Estimated by a model fitted to DFT

Crystal, Theory, Work of interfacial separation [J/m²]
C2/m Nb2Se(100) on Pm-3m ScAl3(110), estimated r²SCAN+rVV10, 1.79